- Cu5Ir5La2 (space group P-6m2): ML-DFT-r2SCAN modulus of elasticity in shear 66 GPa
- W3TiN6 (space group P3m1): ML-DFT-r2SCAN bulk modulus 302 GPa
- tetragonal AlGaAs2(112) [zincblende (110)] grown on rhombohedral KLaS2(10-14): ML-r²SCAN+rVV10 with HSE06 band edges valence band lineup (AlGaAs2 measured from KLaS2) 1.49 eV
- HgCdTe2 (space group P-4m2), Li on Hg's site: ML-DFT-HSE06 (remark: further charges may be stable) (0/−1) charge transition level above the VBM 0.03 eV
- Al3Au2O6 (11-20) surface (space group P-62m): ML-DFT-r2SCAN E_surf 1.01 J m-2
- magnesium metavanadate (space group C2/m), W incorporated on the vanadium sublattice (W_V): an ML model of the study of a defect (r²SCAN, against HSE06's band edges, with one trapped carrier's self-interaction removed) (remark: further charges may be stable) defect formation enthalpy at mid-gap EF under the growth conditions most favourable to the defect -0.03 eV
- Zn3MgO4 (space group Pmn21): ML-DFT-HSE06 predicted VBM–CBM gap 3.22 eV
- amorphous Te60Y40 oxide: ML-DFT-r2SCAN (remark: a learned potential made the glass) static dielectric constant 16.7
- Zn8CdTe2SeS6 (space group Cm), N on S's site: ML-r²SCAN+rVV10 with HSE06 band edges (remark: further charges may be stable) (0/−1) charge transition level above the VBM 0.07 eV
- FeNi4O8 (space group C2/m): ML-r²SCAN+U CBM effective mass 1.63 m0
- ordered Hg0.2Cd0.8S (space group I-4m2): ML-DFT-r2SCAN (remark: without LO-TO splitting) highest phonon wavenumber at q = 0 (without LO–TO splitting) 298 cm⁻¹
- amorphous 40BaO–34ZrO2–26HfO2 (mol%): ML-DFT-r2SCAN (remark: a learned potential made the glass) static dielectric constant 16.9
- amorphous 46Al2O3–38.7HfO2–15.3Nb2O5 (mol%): ML-r²SCAN+rVV10 (remark: a learned potential made the glass) material density 5.33 g/cm3
- Cu4ScP2 (space group P42/mnm): ML-DFT-r2SCAN ρ(300 K) 19.8 uOhm cm
- amorphous 61.3B2O3–38.7SiO2 (mol%): ML-r²SCAN+rVV10 (remark: a learned potential made the glass) modulus of elasticity in tension 31.7 GPa
- C13H16N2O9 (space group P1): ML-r²SCAN+rVV10 CBM effective mass 8.7 m0